Approximate values from a learned model.

[ML-r2SCAN+rVV10] melt-quenched amorphous Si0.68Nb0.16B0.16O2 (remark: a learned potential made the glass): material density = 2.5 g/cm³
[ML-r2SCAN+rVV10] melt-quenched amorphous Nb0.69W0.2Si0.11O2.54 (remark: a learned potential made the glass): material density = 4.1 g/cm³
[ML-r2SCAN+rVV10] melt-quenched amorphous Zr0.81Mg0.1P0.09Ox (remark: a learned potential made the glass): material density = 5.0 g/cm³
[ML-r2SCAN+rVV10] amorphous Zn42Sb21Se26Te11 (remark: a learned potential made the glass): material density = 5.4 g/cm³
[ML-r2SCAN+rVV10] amorphous Al58Hf38La4 oxide (remark: a learned potential made the glass): material density = 6.2 g/cm³
[ML-r2SCAN+rVV10] melt-quenched amorphous germanium silicon boron oxynitride (Ge0.42Si0.37B0.21O1.219N0.451) (remark: a learned potential made the glass): material density = 3.2 g/cm³
[ML-r2SCAN+rVV10] melt-quenched amorphous Zr0.4Hf0.36Y0.13Si0.11O1.94 (remark: a learned potential made the glass): material density = 6.6 g/cm³
[ML-r2SCAN+rVV10] glassy Ge₁₈Sb₃₃Te₄₉ (remark: a learned potential made the glass): material density = 5.8 g/cm³
[ML-r2SCAN+rVV10] melt-quenched amorphous aluminum silicon oxynitride (Al0.91Si0.09O0.618N0.618) (remark: a learned potential made the glass): material density = 3.1 g/cm³
[ML-r2SCAN+rVV10] amorphous B62Ta20Si18 oxide (remark: a learned potential made the glass): material density = 3.4 g/cm³
[ML-r2SCAN+rVV10] amorphous Ca39Al38Si23 oxide (remark: a learned potential made the glass): material density = 2.8 g/cm³
[ML-r2SCAN+rVV10] melt-quenched amorphous Te0.51Ge0.32Sb0.17 (remark: a learned potential made the glass): material density = 5.7 g/cm³